Machine-learning estimates, not calculations

At the ML-predicted r2SCAN+rVV10 level, B2 SmRh (110) on top of rhombohedral CdCl₂ (0001) (remark: this method failed a lab check: work of separation) shows a work of separation of 0.9 J/m².
At the ML-predicted r2SCAN+rVV10 level, I41md TaAs(101) on P63/mmc Ti2GaC(10-10) shows a work of separation of 1.9 J/m².
According to ML-predicted r2SCAN+rVV10, cubic KMgF₃ (100) on top of cubic ZnS (100) has a work of separation of 0.7 J/m².
At the ML-predicted r2SCAN+rVV10 level, tetragonal AgGaS₂ (101) on top of body-centered cubic Ag₃PO₄ (110) shows a work of separation of 0.8 J/m².
According to ML-predicted r2SCAN+rVV10, Fm-3m LaMg3(110) on Pnma Fe3C(010) has a work of separation of 2.3 J/m².
At the ML-predicted r2SCAN+rVV10 level, Cu(001) on MgTiO3(0001) (ilmenite structure) (remark: this method failed a lab check: a work of adhesion's change between two substrates) shows a work of separation of 0.9 J/m².
At the ML-predicted r2SCAN+rVV10 level, Fm-3m ThN(100) on R3c BiAlO3(11-20) (remark: this method failed a lab check: work of separation) shows a work of separation of 3 J/m².
At the ML-predicted r2SCAN+rVV10 level, P63/mmc CuAlO2(10-10) on I-42d CdSnP2(110) shows a work of separation of 0.7 J/m².
According to ML-predicted r2SCAN+rVV10, hexagonal LiPd (10-10) on top of tetragonal Ba₃TiS₅ (001) (remark: this method failed a lab check: work of separation) has a work of separation of 1 J/m².
At the ML-predicted r2SCAN+rVV10 level, cubic PbSe (100) on top of orthorhombic ThS₂ (100) shows a work of separation of 0.3 J/m².
At the ML-predicted r2SCAN+rVV10 level, orthorhombic Hf₃AlN (021) on top of trigonal AgScSe₂ (10-10) (remark: this method failed a lab check: work of separation) shows a work of separation of 2.3 J/m².
At the ML-predicted r2SCAN+rVV10 level, monoclinic TaON (100) on top of cubic Xe (111) shows a work of separation of 0.3 J/m².
At the ML-predicted r2SCAN+rVV10 level, orthorhombic Ta₃S₂ (010) on top of face-centered cubic Pt (100) shows a work of separation of 1.8 J/m².
According to ML-predicted r2SCAN+rVV10, P63/mcm Nb5N6(0001) on Fm-3m Th(111) has a work of separation of 2.6 J/m².
At the ML-predicted r2SCAN+rVV10 level, P63/mmc Nb2AlC(10-10) on Fm-3m NaCl(110) (remark: this method failed a lab check: work of separation) shows a work of separation of 0.5 J/m².
According to ML-predicted r2SCAN+rVV10, Au(001) on MoN(0001) (δ-MoN structure) (remark: this method has passed no lab check, and failed one on pairs that react) has a work of separation of 1.9 J/m².
According to ML-predicted r2SCAN+rVV10, tetragonal Cu₂CdSiTe₄ (001) on top of SiC (100) (F-43m) has a work of separation of 2.2 J/m².
At the ML-predicted r2SCAN+rVV10 level, P6/mmm ThNi2(10-10) on Fm-3m KF(100) (remark: this method failed a lab check: work of separation) shows a work of separation of 0.4 J/m².
At the ML-predicted r2SCAN+rVV10 level, Zn (0001)/Re-terminated rhenium diboride-structured ReB₂ (0001) (remark: this method has passed no lab check, and failed one on pairs that react) shows a work of separation of 3.1 J/m².
According to ML-predicted r2SCAN+rVV10, trigonal HfTe₂ (0001) on top of cubic Ba₃SnO (111) has a work of separation of 1.2 J/m².
According to ML-predicted r2SCAN+rVV10, Pd (001)/orthorhombic perovskite-structured LaInO₃ (001) (remark: this method failed a lab check: a work of adhesion's change between two substrates) has a work of separation of 1.7 J/m².
At the ML-predicted r2SCAN+rVV10 level, orthorhombic V₆Si₅ (010) on top of orthorhombic BaPd (010) shows a work of separation of 1.5 J/m².
At the ML-predicted r2SCAN+rVV10 level, orthorhombic RuB₂ (110) on top of cubic LaPt₂ (100) shows a work of separation of 3.1 J/m².
According to ML-predicted r2SCAN+rVV10, D88 Ti₅Si₃ (0001) on top of body-centered cubic K (100) has a work of separation of 0.9 J/m².
At the ML-predicted r2SCAN+rVV10 level, P63/m Nb3Se4(10-10) on P4/mmm K2PdCl4(001) (remark: this method failed a lab check: work of separation) shows a work of separation of 1.1 J/m².
According to ML-predicted r2SCAN+rVV10, hexagonal MoC (10-11) on top of antiperovskite Ti₃AlC (100) has a work of separation of 4 J/m².
At the ML-predicted r2SCAN+rVV10 level, tetragonal ZnGeP₂ (100) on top of palmierite-type Ba₃P₂O₈ (01-15) shows a work of separation of 0.6 J/m².
At the ML-predicted r2SCAN+rVV10 level, trigonal Ti₂O (01-11) on top of trigonal Ge₂As₂Te₅ (0001) (remark: this method failed a lab check: work of separation) shows a work of separation of 1.5 J/m².
At the ML-predicted r2SCAN+rVV10 level, P63/mmc Zr2InN(10-10) on R-3m MgAl2Se4(0001) (remark: this method failed a lab check: work of separation) shows a work of separation of 0.5 J/m².
At the ML-predicted r2SCAN+rVV10 level, hexagonal NdGa₂ (0001) on top of face-centered cubic Pb (110) shows a work of separation of 1.8 J/m².
At the ML-predicted r2SCAN+rVV10 level, tetragonal TaO₂ (101) on top of orthorhombic PtO₂ (010) (remark: this method failed a lab check: work of separation) shows a work of separation of 3.9 J/m².
According to ML-predicted r2SCAN+rVV10, Pnma YScO3(100) on Cc Ga2Se3(010) has a work of separation of 1.1 J/m².